# Estimates from a network trained on simulations for known or invented materials (not calculations)

We ran ML-r2SCAN+rVV10 on the nickel (100)/platinum ditelluride monolayer contact and found that its work of adhesion W_adh for rigid separation is 1.89 J/m^2. When Th2Te3(10-11) [P-31m, No. 162] is calculated with ML-r2SCAN+rVV10, the surface energy per unit area is 0.53 J/m^2. We ran ML-r2SCAN+rVV10 on amorphous B77Ta15Al8 oxide (remark: a learned potential made the glass) and found that its density (d) is 3.12 g cm⁻³. When lutetium monosilicide in contact with gallium arsenide (001) is calculated with ML-r²SCAN, the interfacial energy σ is -0.28 J/m^2. When BaCaS2 [P63/mmc] is calculated with ML-r²SCAN, the isotopically pure average lattice thermal conductivity at 300 K (r2SCAN, BTE) is 4.1 W m-1 K-1. When P vacancy in BP3N6 [P1] is calculated with ML-r2SCAN with HSE06 band edges (remark: further charges may be stable), the charge-state transition level (0/-1) referenced to the VBM is 2.29 eV. When the AlAsSb (50% Sb)–In0.6875Ga0.3125As0.5P0.5 heterointerface on InP(001) is calculated with ML-HSE06+SOC (remark: this method failed a lab check), the valence band discontinuity ΔEv (positive if higher in the first layer) is 0.15 eV. When the In0.1875Ga0.8125As0.625Sb0.375–AlAs0.1875P0.0625Sb0.75 heterointerface on GaSb(001) is calculated with ML-HSE06+SOC (remark: this method failed a lab check), the valence band discontinuity ΔEv (positive if higher in the first layer) is 0.36 eV. When Cd4Te3S(110) [Pmn2_1, No. 31] is calculated with ML-r2SCAN+rVV10, the surface energy per unit area is 0.35 J/m^2. We ran ML-r2SCAN+rVV10 on WMoSe3S [P-6m2, No. 187] and found that its compression modulus is 53 GPa. We ran ML-r²SCAN on amorphous SiO2/HfO2 with an oxide layer of 50% Ga and 50% Cs, at 3.6×10¹⁴ cations/cm² (remark: a learned potential made the glass; this method failed a lab check; the HfO2 is largely crystalline) and found that its threshold voltage shift is -1.071 V. When Ag and Zn on each other's sites in AgZn2InTe4 [I-42m, No. 121] (charge: 0) is calculated with ML-r2SCAN+rVV10, the antisite pair formation energy (nearby sites) is 0.15 eV. When RhNbGe(10-2) [P2_1/m, No. 11] is calculated with an ML model of the study of adsorption in HSE06+D4 (starting from r2SCAN's structures), the S* adsorption energy ΔE_ads (hybrid DFT, HSE06+D4) is -2.67 eV. When V4Si2C(120) [Pbam, No. 55] is calculated with ML-r²SCAN, the surface energy per unit area is 2.67 J/m^2. We ran ML-HSE on KNa2Cu3S3O12F3 [Pnnm, No. 58] and found that its ion-clamped dielectric constant is 2.51. We ran ML-r²SCAN on TeCuHgSnS4(112) [I-4, No. 82] and found that its surface energy per unit area is 0.24 J/m^2.